Surrogate-model predictions

Formula & Method & Ideal work of separation (W_sep) [J m-2] \\
\hline
Ti(10-11) (P6_3/mmc) covered by Nb3Sn(110) (Pm-3n) & estimated r²SCAN+rVV10 & 4.43 \\